Estimates for ideal, clean interfaces

Crystal  Theory  Remark  Result
bcc tantalum (100)/monoclinic yttrium oxyorthogermanate (101̄) junction  ML-r2SCAN+rVV10  this method failed a lab check: work of separation  work of separation per unit area 2.47 J/m2
I4/mcm Hf2Si(211) on Fm-3m KBr(100)  ML-r2SCAN+rVV10  this method failed a lab check: work of separation  work of separation per unit area 0.54 J/m2
AgMg (110)/lithium tantalate (101̄0) interface  ML-r2SCAN+rVV10  this method failed a lab check: a work of adhesion's change between two substrates  interface separation energy 0.94 J/m2
delafossite PtCoO₂ (112̄0)/orthorhombic RbO (013) junction  ML-r2SCAN+rVV10  this method failed a lab check: work of separation  work of separation per unit area 0.42 J/m2
tetragonal MnGa (001)/monoclinic Pt₃Si (101̄) junction  ML-r2SCAN+rVV10  -  work of separation per unit area 3.81 J/m2
cubic cobalt disilicide (110)/trigonal tantalum hemicarbide (0001) junction  ML-r2SCAN+rVV10  -  work of separation per unit area 4.89 J/m2
kagome CoSn (202̄1)/orthorhombic copper monotelluride (001) junction  ML-r2SCAN+rVV10  -  work of separation per unit area 0.73 J/m2
tetragonal cobalt distannide (110)/cubic TbHg (100) junction  ML-r2SCAN+rVV10  -  work of separation per unit area 2.83 J/m2
orthorhombic strontium hafnate (010)/orthorhombic strontium bismuth tantalate (100) junction  ML-r2SCAN+rVV10  -  work of separation per unit area 1.96 J/m2
aluminum (001)/quartz-structured silica (0001) interface  ML-r2SCAN+rVV10  this method failed a lab check: a work of adhesion's change between two substrates  interface separation energy 0.19 J/m2
cubic PtAl (111)/α-SrBr₂ (100) junction  ML-r2SCAN+rVV10  this method failed a lab check: work of separation  work of separation per unit area 0.83 J/m2
cubic nickel monoaluminide (111)/orthorhombic indium monosulfide (010) junction  ML-r2SCAN+rVV10  this method failed a lab check: work of separation  work of separation per unit area 2.06 J/m2
ruthenium aluminide (110)/corundum-structured indium oxide (011̄2) interface  ML-r2SCAN+rVV10  this method failed a lab check: a work of adhesion's change between two substrates  interface separation energy 2.24 J/m2
indium (101)/diamond-structured carbon (110) interface  ML-r2SCAN+rVV10  this method failed its lab check  interface separation energy 2.24 J/m2
hexagonal Mo₂GaC (101̄2)/cubic hafnium nitride (100) junction  ML-r2SCAN+rVV10  -  work of separation per unit area 2.69 J/m2
P21/c MoO2(100) on Cmcm SrSn(010)  ML-r2SCAN+rVV10  -  work of separation per unit area 1.34 J/m2
cubic zinc sulfide (100)/cubic copper niobium sulfide (110) junction  ML-r2SCAN+rVV10  -  work of separation per unit area 0.75 J/m2
calcium (001)/magnesium titanate (0001) interface  ML-r2SCAN+rVV10  this method failed a lab check: a work of adhesion's change between two substrates  interface separation energy 1.63 J/m2
orthorhombic nickel monosilicide (011)/monoclinic zinc pyrovanadate (111) junction  ML-r2SCAN+rVV10  this method failed a lab check: work of separation  work of separation per unit area 1.62 J/m2
fcc lead (110)/monoclinic Ni₃Sn₄ (100) junction  ML-r2SCAN+rVV10  -  work of separation per unit area 2 J/m2
rock-salt terbium arsenide (100)/tetragonal Ba₂ZnN₂ (101) junction  ML-r2SCAN+rVV10  this method failed a lab check: work of separation  work of separation per unit area 0.78 J/m2
hexagonal zirconium diboride (101̄1)/cubic Laves phase PrPt₂ (110) junction  ML-r2SCAN+rVV10  -  work of separation per unit area 3.43 J/m2
Pm-3m Ni3Ge(111) on Fd-3m TiW(111) [bcc (111)]  ML-r2SCAN+rVV10  -  work of separation per unit area 4.36 J/m2
Pm-3n V3Si(100) on I4/mmm K2MgH4(001)  ML-r2SCAN+rVV10  this method failed a lab check: work of separation  work of separation per unit area 0.78 J/m2